{"formula": "In2GeTe", "sg": "I-42d", "xc": "ML-HSEsol", "remark": "without LO-TO splitting", "highest Γ-point phonon frequency [cm⁻¹]": 249}
{"formula": "Rb4Te3S3", "sg": "P1", "xc": "ML-r2SCAN+rVV10", "remark": "without LO-TO splitting", "highest Γ-point phonon frequency [cm⁻¹]": 374}
{"formula": "LiMgScCd₃Te₉", "sg": "P2₁2₁2", "xc": "ML-r2SCAN+rVV10", "remark": "without LO-TO splitting", "highest Γ-point phonon frequency [cm⁻¹]": 297}
{"formula": "Sc₅Co₂Bi", "sg": "P4/mmm", "xc": "ML-r²SCAN", "remark": "without LO-TO splitting", "highest Γ-point phonon frequency [cm⁻¹]": 271}
{"formula": "Cd₃FeRhO₆", "sg": "R3̄c", "xc": "ML-r2SCAN+U", "remark": "without LO-TO splitting", "highest Γ-point phonon frequency [cm⁻¹]": 618}
{"formula": "V8MoRu8Pt7O48", "sg": "P-3m1", "xc": "ML-PBEsol+U", "remark": "without LO-TO splitting", "highest Γ-point phonon frequency [cm⁻¹]": 786}
{"formula": "SnTa₂O₆", "sg": "Pc", "xc": "ML-r²SCAN", "remark": "without LO-TO splitting", "highest Γ-point phonon frequency [cm⁻¹]": 938}
{"formula": "Al9Sb5Te6", "sg": "Pmm2", "xc": "ML-r2SCAN+rVV10", "remark": "without LO-TO splitting", "highest Γ-point phonon frequency [cm⁻¹]": 383}
{"formula": "Zn₂BeO₃", "sg": "P2₁", "xc": "ML-r²SCAN", "remark": "without LO-TO splitting", "highest Γ-point phonon frequency [cm⁻¹]": 760}
{"formula": "Al₈Hf₃N₁₂", "sg": "P1̄", "xc": "ML-r²SCAN", "remark": "without LO-TO splitting", "highest Γ-point phonon frequency [cm⁻¹]": 869}
{"formula": "CaRh2MnO6", "sg": "R3", "xc": "ML-r2SCAN+U", "remark": "without LO-TO splitting", "highest Γ-point phonon frequency [cm⁻¹]": 624}
{"formula": "Ag₂MgTiS₄", "sg": "Cc", "xc": "ML-r2SCAN+rVV10", "remark": "without LO-TO splitting", "highest Γ-point phonon frequency [cm⁻¹]": 421}
{"formula": "Mn₅Fe₂", "sg": "Cmmm", "xc": "ML-r²SCAN", "remark": "without LO-TO splitting", "highest Γ-point phonon frequency [cm⁻¹]": 284}
{"formula": "FePtSb", "sg": "F-43m", "xc": "ML-r²SCAN", "remark": "without LO-TO splitting", "highest Γ-point phonon frequency [cm⁻¹]": 190}
{"formula": "Cu₂Ir₃O₈", "sg": "C2/m", "xc": "ML-PBEsol+U", "remark": "without LO-TO splitting", "highest Γ-point phonon frequency [cm⁻¹]": 663}
{"formula": "Al₃In₃TeW₂O₁₈", "sg": "Pccn", "xc": "ML-r2SCAN+U", "remark": "without LO-TO splitting", "highest Γ-point phonon frequency [cm⁻¹]": 931}
{"formula": "ZnAg₃Sn₁₆", "sg": "P3̄1m", "xc": "ML-r²SCAN", "remark": "without LO-TO splitting", "highest Γ-point phonon frequency [cm⁻¹]": 151}
{"formula": "Ba₂Ca₂TeSbS", "sg": "I4mm", "xc": "ML-r2SCAN+rVV10", "remark": "without LO-TO splitting", "highest Γ-point phonon frequency [cm⁻¹]": 309}
{"formula": "AgFeGe2O6", "sg": "P21/c", "xc": "ML-r2SCAN+U", "remark": "without LO-TO splitting", "highest Γ-point phonon frequency [cm⁻¹]": 868}
{"formula": "Ru₃Rh₇", "sg": "C2/m", "xc": "ML-r²SCAN", "remark": "without LO-TO splitting", "highest Γ-point phonon frequency [cm⁻¹]": 236}
{"formula": "Rb5NpV2RuO11", "sg": "C2", "xc": "ML-r²SCAN", "remark": "without LO-TO splitting", "highest Γ-point phonon frequency [cm⁻¹]": 864}
{"formula": "C22H30O4S2Si2", "sg": "P-1", "xc": "ML-r2SCAN+rVV10", "remark": "without LO-TO splitting", "highest Γ-point phonon frequency [cm⁻¹]": 3147}
{"formula": "Zr4MgO8", "sg": "P-1", "xc": "ML-r²SCAN", "remark": "without LO-TO splitting", "highest Γ-point phonon frequency [cm⁻¹]": 667}
{"formula": "SrTiN2", "sg": "P4/nmm", "xc": "ML-r²SCAN", "remark": "without LO-TO splitting", "highest Γ-point phonon frequency [cm⁻¹]": 808}